Estimates, from a fitted model

Take the ML-estimated elastic constant C12 of Rb2LiBiF6 (Fm-3m) to be 36 GPa.
Take the ML-estimated elastic constant C12 of Ca4LaTa3CuO14 to be 120 GPa.